At the ML-r2SCAN level, barite-type BeSrF4 (031) (from the bulk band edges) shows an ionization potential (IP) of 9.46 eV.